Properties predicted by machine learning for possibly hypothetical materials (not first-principles results):

Within ML-r2SCAN with HSE06 band edges, a NiGe/AlN(0001) stack (remark: this method failed a lab check) is found to have an n-type SBH of 2.6 eV.

Within ML-r2SCAN+rVV10, trigonal Cl18Na2RbSr3Tl3 (P-31c) is found to have a predicted energy gap of 2.8 eV.

Within ML-r2SCAN meta-GGA, tetragonal F4Na2Pd (I4/mmm) is found to have a static dielectric constant ε0 of 5.1.

Within ML-r2SCAN meta-GGA, monoclinic Ca8Co28Fe4Ge32La7Lu (Pm) is found to have a shear modulus of elasticity of 55 GPa.

Rb2Zn3SnP4 (Cm) was studied in ML-r2SCAN+rVV10, where its compression modulus equals 46 GPa.

Within ML-r2SCAN meta-GGA, a stack with a mixed oxide of niobium (50%) and tungsten (50%) between amorphous SiO2 and amorphous HfO2 (remark: a learned potential made the glass; this method failed a lab check; the HfO2 is largely crystalline) is found to have a threshold voltage shift of -0.22 V.

non-crystalline Ga30Ge12Se33Te25 was studied in ML-r2SCAN+rVV10 (remark: a learned potential made the glass), where its formation energy per atom (E_form) equals -0.3 eV atom⁻¹.

Within ML-r2SCAN meta-GGA, a dilute Ga impurity in face-centered cubic Zn is found to have a heat of solution with respect to the pure elemental solute of 0.2 eV.

Se_{O} in orthorhombic MgNb2O6 (Pbcn) was studied in ML-HSE06 hybrid DFT (remark: further charges may be stable), where its charge-state transition level (+/0) referenced to the VBM equals 2.2 eV.

Within ML-r2SCAN meta-GGA, the (2-10) triclinic C14CsFeS4Ti surface (P1) is found to have a surface energy σ of 0.4 J m⁻².

The Pt–Ge exchange defect in hexagonal GePt (P63/mmc) (charge: 0) was studied in ML-r2SCAN meta-GGA, where its formation energy of a close antisite pair equals 2.1 eV.

Within ML-r2SCAN with HSE06 band edges, V on Ti's site in Ti3O3N2 (Cmcm) (remark: further charges may be stable) is found to have a charge-state transition level (0/-) referenced to the VBM of 2.0 eV.